# Neural-network predictions for known or invented materials (not calculations)

MnCaC in P4/nmm; ML-r2SCAN+rVV10; Pugh's ductility index (B/G) 1.61
K2FrBiF6 in R3; ML-r²SCAN; hole effective mass in the ab plane 13.0 mₑ
SnCrPt2 in Fm-3m; ML-r²SCAN; maximum local moment m_max 3.52 μB
Sn4In3Al5Mg6Ca in I-42m; ML-r²SCAN; density 4.16 g/cm^3
Ir9FeGaAl3Y2 in P4/mmm; ML-r²SCAN; Poisson's ratio 0.300
Al5ZnTc6 in Immm; ML-r²SCAN; reflectance at the dip 36.1 %
KFeW2O8 in P-1; ML-r2SCAN+U shifted to the HSE06 gap; real part of the complex refractive index at 589 nm 1.99
AlSbAg in Cmcm; ML-r²SCAN; visible light transmission (VLT) through a 10 nm film 24.0 %
ordered AlSb0.75P0.25 in P-43m; ML-r2SCAN+rVV10; electron DOS effective mass 0.44 mₑ
BiMg2SbO6 in R3; ML-r²SCAN; abs(dh) 2.62 pC/N
Ni15Co5Al2Sc3As20 in P4_2/nnm; ML-r2SCAN+rVV10; elastic stiffness constant C12 96 GPa
Zn2NaRbO3 in P4_2/mnm; ML-r²SCAN; polaron binding energy for holes 264 meV